Surrogate-model predictions

| Formula | Method | Remark | Interfacial work of separation [J/m²] |
|---|---|---|---|
| NdSb(100) [Fm-3m] on a Pa(110) [I4/mmm] substrate | ML-r2SCAN+rVV10 | - | 1.9 |
| SrNb2O6(101) [P2_1/c] on a BaSiO3(001) [P2_12_12_1] substrate | ML-r2SCAN+rVV10 | - | 0.9 |
| YH2(110) [Fm-3m] on a RuAl(100) [Pm-3m] substrate | ML-r2SCAN+rVV10 | - | 3.3 |
| TiAl(110) [P4/mmm] on a HgF2(110) [Fm-3m] substrate | ML-r2SCAN+rVV10 | this method failed a lab check: work of separation | 3.98 |
| MgBe2N2(10-11) [P-3m1] on a Bi2Al4O9(010) [Pbam] substrate | ML-r2SCAN+rVV10 | - | 0.55 |
| SeO2(100) [P4_2/mbc] on an AgAlS2(110) [I-42d] substrate | ML-r2SCAN+rVV10 | - | 0.56 |
| AgCd2GaS4(100) [Pmn2_1] on a SiC(100) [F-43m] substrate | ML-r2SCAN+rVV10 | - | 2.48 |
| HfMo2(110) [Fd-3m] on a Bi2Ru2O7(110) [Fd-3m] substrate | ML-r2SCAN+rVV10 | - | 4.97 |
| Rh(100) [Fm-3m] on a TaN(10-11) [P-6m2] substrate | ML-r2SCAN+rVV10 | - | 5.29 |
| Sn(100)/LiCl(110) (rock salt type) stack | ML-r2SCAN+rVV10 | this method failed a lab check: a work of adhesion's change between two substrates | 0.3 |
| Pnma PrScO3(100) on P63mc ZnO(11-20) | ML-r2SCAN+rVV10 | - | 1.59 |
| V3B2(110) [P4/mbm] on a PtCoO2(0001) [R-3m] substrate | ML-r2SCAN+rVV10 | - | 7.07 |
| Tm(0001) [P6_3/mmc] on a Co2AlSi2(0001) [P-3m1] substrate | ML-r2SCAN+rVV10 | - | 3.96 |
| CdUO4(010) [Cmmm] on an AgI(110) [F-43m] substrate | ML-r2SCAN+rVV10 | - | 0.42 |
| Si(100) [Fd-3m] on a Hg3S2Cl2(100) [I2_13] substrate | ML-r2SCAN+rVV10 | - | 1.52 |
| Ti3Al(10-10) [P6_3/mmc] on a ZrIr3(111) [Pm-3m] substrate | ML-r2SCAN+rVV10 | - | 5.41 |